ML estimates

We ran ML-r2SCAN+rVV10 with HSE06 band edges on tetragonal copper dialuminide (101) deposited on hexagonal zinc sulfide (10-10) [4H polytype] (remark: this method failed a lab check) and found that its electron injection barrier is 1.4 eV.
We ran ML-r2SCAN+rVV10 with HSE06 band edges on rock-salt neodymium monotelluride (100) deposited on trigonal SrZn2P2(0001) (remark: this method failed a lab check; 4f levels left out) and found that its electron injection barrier is 0.4 eV.
When cubic MgAg(110) deposited on orthorhombic silver copper sulfide (010) is calculated with ML-r2SCAN+rVV10 with HSE06 band edges (remark: this method failed a lab check), the electron injection barrier is 0.5 eV.
We ran ML-r2SCAN+rVV10 with HSE06 band edges on tetragonal MnGa(101) deposited on trirutile magnesium bismuthate (101), coincidence cell 2 (remark: this method failed a lab check) and found that its electron injection barrier is -1.0 eV.
When L12 NbIr3(111) deposited on chalcopyrite CuBS2(110) is calculated with ML-r2SCAN+rVV10 with HSE06 band edges (remark: this method failed a lab check), the electron injection barrier is 1.3 eV.
When tetragonal tin(110) deposited on cubic zinc sulfide (111)A is calculated with ML-r2SCAN+rVV10 with HSE06 band edges (remark: this method failed a lab check), the electron injection barrier is 1.7 eV.
When Immm V3B4(001) on Ibam SiSe2(110) is calculated with ML-r2SCAN+rVV10 with HSE06 band edges (remark: this method failed a lab check), the electron injection barrier is 0.8 eV.
When fcc platinum(111) deposited on cubic cadmium sulfide (110) is calculated with ML-r2SCAN+rVV10 with HSE06 band edges (remark: this method failed a lab check), the electron injection barrier is 0.2 eV.
We ran ML-r2SCAN+rVV10 with HSE06 band edges on Fm-3m Au(100) on P-4m2 InGaSb2(112) [zincblende (110)] (remark: this method failed a lab check) and found that its electron injection barrier is 0.0 eV.
When bcc sodium(110) deposited on tetragonal zinc fluoride (100) is calculated with ML-r2SCAN+rVV10 with HSE06 band edges (remark: this method failed a lab check), the electron injection barrier is 0.4 eV.
When body-centered tetragonal indium(110) deposited on cubic strontium fluoride (110), coincidence cell 3 is calculated with ML-r2SCAN+rVV10 with HSE06 band edges (remark: this method failed a lab check), the electron injection barrier is 3.1 eV.
We ran ML-r2SCAN+rVV10 with HSE06 band edges on hexagonal Ta4AlC3(0001) deposited on trigonal boron oxide (01-11) (remark: this method failed a lab check) and found that its electron injection barrier is 3.0 eV.
We ran ML-r2SCAN+rVV10 with HSE06 band edges on monoclinic CuAl(001) deposited on monoclinic strontium dialuminate (100) (remark: this method failed a lab check) and found that its electron injection barrier is 1.4 eV.
When hexagonal magnesium(0001) deposited on tetragonal barium tritelluride (100) is calculated with ML-r2SCAN+rVV10 with HSE06 band edges (remark: this method failed a lab check), the electron injection barrier is 0.6 eV.
When tetragonal Zr5Te4(110) deposited on ε-GaSe(0001) is calculated with ML-r2SCAN+rVV10 with HSE06 band edges (remark: this method failed a lab check), the electron injection barrier is 0.2 eV.
When Fd-3m LiZn(110) on Cm InGa3N4(010) [wurtzite (11-20)] is calculated with ML-r2SCAN+rVV10 with HSE06 band edges (remark: this method failed a lab check), the electron injection barrier is 0.4 eV.
We ran ML-r2SCAN+rVV10 with HSE06 band edges on rock-salt neodymium antimonide (100) deposited on orthorhombic lanthanum ferrite (110) (remark: this method failed a lab check; 4f levels left out) and found that its electron injection barrier is 1.0 eV.
We ran ML-r2SCAN+rVV10 with HSE06 band edges on trigonal Co2AlSi2(0001) deposited on hexagonal tungsten diselenide (0001) (remark: this method failed a lab check) and found that its electron injection barrier is 0.9 eV.
We ran ML-r2SCAN+rVV10 with HSE06 band edges on P4/mmm TiAlN2(001) [rock salt (100)] on Pnma LaYO3(100) (remark: this method failed a lab check) and found that its electron injection barrier is 1.7 eV.
When Fm-3m Co(110) on Fm-3m K2S(111) is calculated with ML-r2SCAN+rVV10 with HSE06 band edges (remark: this method failed a lab check), the electron injection barrier is 0.5 eV.
We ran ML-r2SCAN+rVV10 with HSE06 band edges on α2-Ti3Al(0001) deposited on monoclinic zirconium triselenide (001) (remark: this method failed a lab check) and found that its electron injection barrier is 0.0 eV.
We ran ML-r2SCAN+rVV10 with HSE06 band edges on orthorhombic trinickel boride (010) deposited on orthorhombic InGaN2(100) [wurtzite (11-20)] (remark: this method failed a lab check) and found that its electron injection barrier is 0.1 eV.
We ran ML-r2SCAN+rVV10 with HSE06 band edges on Pmmn Cu3Sn(001) on Fm-3m PbSe(110) (remark: this method failed a lab check) and found that its electron injection barrier is -0.2 eV.
We ran ML-r2SCAN+rVV10 with HSE06 band edges on orthorhombic copper monotelluride (001) deposited on rhombohedral Bi2Te2S(0001) (remark: this method failed a lab check) and found that its electron injection barrier is -0.3 eV.
When I-4 Ni3P(110) on P-4m2 HgCdTe2(001) [zincblende (100)] is calculated with ML-r2SCAN+rVV10 with HSE06 band edges (remark: this method failed a lab check), the electron injection barrier is -0.2 eV.
We ran ML-r2SCAN+rVV10 with HSE06 band edges on δ-NbN(100) deposited on α-Zn2SiO4(12-3-1), coincidence cell 3 (remark: this method failed a lab check) and found that its electron injection barrier is 0.9 eV.
We ran ML-r2SCAN+rVV10 with HSE06 band edges on monoclinic Pd5B2(11-1) deposited on orthorhombic BaSiN2(010) (remark: this method failed a lab check) and found that its electron injection barrier is 3.4 eV.
When Pm-3n Nb3Au(100) on P-3m1 BaMg2As2(0001) is calculated with ML-r2SCAN+rVV10 with HSE06 band edges (remark: this method failed a lab check), the electron injection barrier is 0.4 eV.
When cubic ScPd3(111) deposited on tetragonal yttrium phosphate (110) is calculated with ML-r2SCAN+rVV10 with HSE06 band edges (remark: this method failed a lab check), the electron injection barrier is 3.0 eV.
We ran ML-r2SCAN+rVV10 with HSE06 band edges on cubic titanium nitride (100) deposited on trigonal lanthanum oxide (0001) (remark: this method failed a lab check) and found that its electron injection barrier is 1.3 eV.
We ran ML-r2SCAN+rVV10 with HSE06 band edges on Fm-3m Cu(100) on Pnma Sr2Si(100), fit 3 (remark: this method failed a lab check) and found that its electron injection barrier is 0.2 eV.
We ran ML-r2SCAN+rVV10 with HSE06 band edges on AlB2-type ThNi2(10-10) deposited on tetragonal zirconia(100) (remark: this method failed a lab check) and found that its electron injection barrier is 1.5 eV.